A fitted model's guesses for known or invented materials (not calculations).

BeHg$_3$Mg$_8$S$_{12}$ [P1, #1] / ML-HSE06 hybrid DFT / predicted band gap: 3.07 eV
Ag$_3$Cr$_2$Mg$_3$B$_2$F$_{30}$ [Fm$\bar{3}$m, #225] / ML-HSE06 hybrid DFT / predicted band gap: 1.76 eV
MnNa$_2$CsGe$_2$Se$_7$ [Imma, #74] / ML-DD-RSH-CAM with spin-orbit coupling / predicted band gap: 1.84 eV
Bi2AlPtO8 [Cmmm] / ML-HSE06 hybrid DFT / predicted band gap: 0.00 eV
CaF$_4$ [C2/m, #12] / ML-HSE06 hybrid DFT / predicted band gap: 4.34 eV
GeNbSbO$_6$ [P3, #143] / ML-HSE06 hybrid DFT / predicted band gap: 3.03 eV
WBa$_3$N$_4$ [Pmn2$_1$, #31] / ML-DD-r2SCANH with spin-orbit coupling / predicted band gap: 3.06 eV
W$_3$V$_2$O$_{14}$ [P2$_1$/c, #14] / ML-HSE06 hybrid DFT / predicted band gap: 2.61 eV
Sb$_{16}$CrPo$_{15}$O$_{56}$ [P$\bar{1}$, #2] / ML-HSE06 hybrid DFT / predicted band gap: 1.92 eV
MgCl$_2$ (anhydrous magnesium chloride) [P4$_2$/nmc, #137] / ML-HSE06 hybrid DFT / predicted band gap: 6.56 eV
Rb$_2$K$_2$O$_5$N$_2$ [P1, #1] / ML-HSE06 hybrid DFT / predicted band gap: 1.43 eV
SrSnSeS [Pmm2] / ML-HSE06 hybrid DFT / predicted band gap: 0.43 eV
Bi$_2$TeS$_2$ [P3m1, #156] / ML-GW (G₀W₀@r2SCAN) / predicted band gap: 1.15 eV
Zn$_2$La$_3$Se$_6$ [C2/m, #12] / ML-HSE06 hybrid DFT / predicted band gap: 0.00 eV
V$_2$Cu$_4$O$_9$ [P2$_1$, #4] / ML-G0W0 with spin-orbit coupling / predicted band gap: 2.29 eV
C$_{24}$H$_{16}$HgMn$_2$N$_4$S$_6$Sb$_2$ [P$\bar{1}$, #2] / ML-HSE06 hybrid DFT / predicted band gap: 2.35 eV